## tetragonal FeGa₃ (111) with a L12 CuAu₃ (111) overlayer, lattice match 2
ML-r2SCAN+rVV10 with HSE06 band edges results
remark: this method failed a lab check
Φ_Bn: 0.38 eV

## (111̄) triclinic Mo₂O₅ surface in P1̄, #2, from the bulk band edges
ML-r2SCAN+U results
valence band maximum below the vacuum level: 6.49 eV

## triclinic SrSeO₃ in P1, #1
ML-r²SCAN results
electron band mass: 2.45 mₑ

## monolayer WSi₂N₄ in contact with Pb (110)
ML-r2SCAN+rVV10 with HSE06 band edges results
remark: this method failed a lab check
Φ_Bn: 0.63 eV

## monoclinic BeInGaCN₄ in Pc, #7
ML-r2SCANh results
static dielectric constant κ: 10.0

## BeMoO4 in P21/c, N on O's site
ML-r2SCAN with HSE06 band edges results
remark: further charges may be stable
transition level ε(0/1-) measured from the VBM: 2.44 eV

## monolayer ZrNCl in contact with Cd (101̄0)
ML-r2SCAN+rVV10 with HSE06 band edges results
remark: this method failed a lab check
Φ_Bn: 0.16 eV

## amorphous Zr91Sc9 oxide
ML-r2SCAN+rVV10 results
remark: a learned potential made the glass
Young's modulus (Y): 141 GPa

## amorphous Hf0.8Al0.2O1.9 on SiGe
ML-r2SCAN with hybrid band edges results
remark: a learned potential made the glass; this method failed a lab check
conduction band step from SiGe to Hf₀.₈Al₀.₂O₁.₉: 2.11 eV

## MoNi2Cu in Fm-3m
ML-r²SCAN results
E_f: 0.11 eV/atom

## (211) cubic Mn₃Pt surface in Pm3̄n, #223
ML-r2SCAN+rVV10 results
workfunction: 4.21 eV

## orthorhombic AlInN₂ (100) [wurtzite (11-20)] on cubic Bi₄Si₃O₁₂ (100)
ML-r2SCAN+rVV10 results
remark: this method failed a lab check
ideal work of separation (W_sep): 1.56 J/m²

## orthorhombic RuBa₉Tl₂Bi₂ in Cmm2, #35
ML-PBEsol results
shear modulus: 9.5 GPa

## cubic K₃Sb in Fm3̄m, #225
ML-r2SCAN+rVV10 results
remark: without LO-TO splitting
highest optical phonon frequency at Γ: 116 1/cm

## monolayer PdSe₂ in contact with Zn (101̄0)
ML-r2SCAN+rVV10 with HSE06 band edges results
remark: this method failed a lab check
Φ_Bn: 0.78 eV

## monoclinic Ba₅SrPb₂Ti₃SnO₁₈ in Cm, #8
ML-r²SCAN results
static dielectric constant κ: 53.2